alumina with a crystalline V₃Pb metal gate, with 7 O/nm² at the interface by ML-DFT-r2SCAN (remark: a learned potential made the glass; this method failed a lab check) => Φm,eff 4.20 eV
zirconia with a Hf₃Al metal gate by ML-DFT-r2SCAN (remark: a learned potential made the glass; this method failed a lab check) => Φm,eff 3.71 eV